These calculated values have been blurred a little, so none is exact

At the approximate HSE06 level, a defect pair of Sr substituting for Hf and Ti substituting for Hf (Sr_Hf–Ti_Hf) in ferroelectric orthorhombic HfO₂ shows a binding energy (positive if they attract) (Sr_Hf(-2) + Ti_Hf(0) → Sr_Hf–Ti_Hf(-2)) of 0.86 eV.